Surrogate-model predictions

Calculations on Hf-site La complexed with Hf-site P (La(Hf)–P(Hf)) in monoclinic hafnium(IV) oxide with ML-estimated HSE06 (remark: shallow levels aren't counted) yield a transition level (2-/4-) above E_v of 5.26 eV.
With ML-HSE06, we obtain for Ga-site Ta complexed with a H interstitial (Ta(Ga)–H(i)) in CuAu-I ordered In0.5Ga0.5As (an ordered alloy) a pairing energy for neutral pair from neutral constituents (positive if bound) of 0.37 eV.
With ML-estimated r²SCAN, we obtain for He migration by the interstitial mechanism in Ag (space group Fm-3m) (fcc) a migration barrier of 0.11 eV.
Calculations on O-site As complexed with Si-site Sc (As(O)–Sc(Si)) in hafnium(IV) silicate (space group I41/amd, No. 141) with ML-HSE06 (remark: shallow levels aren't counted) yield a double donor level (2+/1+) below E_c of 4.91 eV.
With ML-predicted HSE06, we obtain for S-site C complexed with a F interstitial (C(S)–F(i)) in 2H-moly disulfide a pairing energy for C(S)^× + F(i)′ -> (C(S)-F(i))′ (positive if bound) of 0.65 eV.
With ML-HSE06, we obtain for a vacancy on the Al sublattice complexed with a vacancy on the Al sublattice (V(Al)–V(Al)) in aluminium nitride (remark: shallow levels aren't counted) a triple acceptor level (2-/3-) above E_v of 3.07 eV.
Calculations on Zn-site Ge complexed with In-site Hf (Ge(Zn)–Hf(In)) in indium gallium zinc oxide (space group P2/m, No. 10) (an ordered alloy) with ML-estimated HSE06 yield a pairing energy for Ge(Zn)^•• + Hf(In)^• -> (Ge(Zn)-Hf(In))^••• (positive if bound) of -0.46 eV.
Calculations on Nb migration by the vacancy mechanism in TiN (space group Fm-3m) (rock-salt, on N's site, paired with a vacancy of N) with surrogate r²SCAN yield a migration barrier of 4.02 eV.
With estimated HSE06, we obtain for I on Ge's site next to Sb on Ge's site in diamond-cubic Ge (space group Fd-3m) a pairing energy for neutral pair from neutral constituents (positive if bound) of 0.6 eV.
With ML-predicted HSE06, we obtain for O-site Ga complexed with Si-site La (Ga(O)–La(Si)) in disilicon dinitride oxide (space group Cmc21, No. 36) (remark: shallow levels aren't counted) a donor level (1+/0) above E_v of 2.45 eV.
With estimated HSE06, we obtain for Sr on Si's site next to interstitial Cr in diamond cubic Si (space group Fd-3m) a pairing energy for Sr(Si)^× + Cr(i)^• -> (Sr(Si)-Cr(i))^• (positive if bound) of 1.11 eV.
Calculations on Ba on Zr's site next to Ti on Zr's site in monoclinic ZrO2 (space group P21/c) with ML-HSE06 yield a pairing energy for Ba(Zr)′′ + Ti(Zr)′ -> (Ba(Zr)-Ti(Zr))′′′ (positive if bound) of 0 eV.
Calculations on C-site Sb complexed with an O interstitial (Sb(C)–O(i)) in 4H-carborundum (space group P63mc, No. 186) with ML-predicted HSE06 (remark: shallow levels aren't counted) yield a transition level (3+/1+) above E_v of 0.21 eV.
Calculations on Zr-site Sn complexed with Si-site Ta (Sn(Zr)–Ta(Si)) in zirconium(IV) silicate (space group I41/amd, No. 141) with ML-estimated HSE06 (remark: shallow levels aren't counted) yield a transition level (1+/1-) below E_c of 1.95 eV.
With surrogate HSE06, we obtain for Mg on Ge's site next to interstitial Cl in α-quartz GeO2 (space group P3121) a pairing energy for Mg(Ge)′′ + Cl(i)^• -> (Mg(Ge)-Cl(i))′ (positive if bound) of 2.94 eV.
Calculations on Ga-site Y complexed with a vacancy on the Ga sublattice (Y(Ga)–V(Ga)) in monoclinic gallium sesquioxide with ML-predicted HSE06 (remark: shallow levels aren't counted) yield a triple acceptor level (2-/3-) above E_v of 2.13 eV.
With ML-estimated HSE06, we obtain for Li on Ti's site next to interstitial N in anatase TiO2 (space group I41/amd) (remark: shallow levels aren't counted) a double acceptor level (1-/2-) above E_v of 2.72 eV.
With ML-estimated HSE06, we obtain for S-site P complexed with a native W interstitial (P(S)–W(i)) in tungstenite (tungsten(IV) sulfide) (space group P63/mmc, No. 194) (remark: shallow levels aren't counted) a donor level (1+/0) above E_v of 1.31 eV.
Calculations on a H interstitial complexed with a Mn interstitial (H(i)–Mn(i)) in indium monophosphide with ML-HSE06 yield a pairing energy for H(i)^• + Mn(i)^× -> (H(i)-Mn(i))^• (positive if bound) of 0.72 eV.
With ML-estimated HSE06, we obtain for In-site Re complexed with O-site S (Re(In)–S(O)) in bixbyite diindium trioxide (space group Ia-3, No. 206) (remark: shallow levels aren't counted) a double donor level (2+/1+) above E_v of 2.15 eV.
Calculations on a H interstitial complexed with a Ni interstitial (H(i)–Ni(i)) in wurtzite beryllium monoxide (space group P63mc, No. 186) with ML-HSE06 yield a pairing energy for H(i)^• + Ni(i)^× -> (H(i)-Ni(i))^• (positive if bound) of 1.01 eV.
With surrogate HSE06, we obtain for Zr-site Ag complexed with Hf-site Al (Ag(Zr)–Al(Hf)) in ordered Hf0.5Zr0.5O2 (space group Pc, No. 7) (an ordered alloy) (remark: shallow levels aren't counted) a double acceptor level (1-/2-) above E_v of 1.39 eV.
Calculations on O on Zn's site next to interstitial F in wurtzite ZnO (space group P63mc) with estimated HSE06 (remark: shallow levels aren't counted) yield a donor level (1+/0) above E_v of 1.71 eV.
Calculations on Al on Sr's site next to N on O's site in tetragonal SrTiO3 (space group I4/mcm) with ML-predicted HSE06 yield a pairing energy for Fermi level at the host's own trapped hole's level (positive if bound) of 1.03 eV.
With surrogate HSE06, we obtain for Na on Si's site next to interstitial O in α-quartz SiO2 (space group P3221) a pairing energy for E_F at the CBM (positive if bound) of -4.64 eV.
Calculations on O-vacancy-assisted migration of O-site Si in θ-aluminum(III) oxide (q=0) with ML-predicted r²SCAN yield a migration barrier of 3.29 eV.
With estimated HSE06, we obtain for Si-site Pd complexed with Ge-site Re (Pd(Si)–Re(Ge)) in zinc-blende Si0.5Ge0.5 (an ordered alloy) (remark: shallow levels aren't counted) a donor level (1+/0) above E_v of 0.61 eV.
Calculations on a vacancy on the N sublattice complexed with a C interstitial (V(N)–C(i)) in gallium mononitride with ML-predicted HSE06 yield a pairing energy for E_F at the CBM (positive if bound) of 2.93 eV.
Calculations on B on Si's site next to a vacancy of Si in β-Si3N4 (space group P63/m) with estimated HSE06 yield a pairing energy for neutral pair from neutral constituents (positive if bound) of 1.29 eV.
With ML-r²SCAN, we obtain for interstitial Sb (Sb(i)) diffusion in bulk 2H-tungsten(IV) selenide (q=0) a migration barrier of 1.04 eV.
With ML-HSE06, we obtain for Zn-site Si complexed with a vacancy on the S sublattice (Si(Zn)–V(S)) in zinc-blende ZnS (space group F-43m, No. 216) a pairing energy for Si(Zn)^•• + V(S)^× -> (Si(Zn)-V(S))^•• (positive if bound) of 0.28 eV.
Calculations on Sn-site Ga complexed with Sn-site Sc (Ga(Sn)–Sc(Sn)) in cassiterite (tin(IV) oxide) with estimated HSE06 yield a pairing energy for neutral pair from neutral constituents (positive if bound) of 0.81 eV.